Predictions of a model fitted to DFT for real and hypothetical materials (not first-principles results).

## Ba₃WO₅Cl₂ (Cmcm, no. 63)
ML-DFT (r2SCAN) results
electron effective mass: 2.70 m_e

## In₇Sb (Fm-3m, no. 225), (110)-oriented surface
ML-RPBE results
adsorption energy of H by RPBE: 0.51 eV

## CsGdMo2O8 (I-4)
ML-DFT (r2SCAN) results
electron effective mass: 2.32 m_e

## Sr₃MoO₆ (R-3, no. 148), neutral Mo monovacancy, Mo-rich
ML-DFT (r2SCAN) results
formation energy: 14.93 eV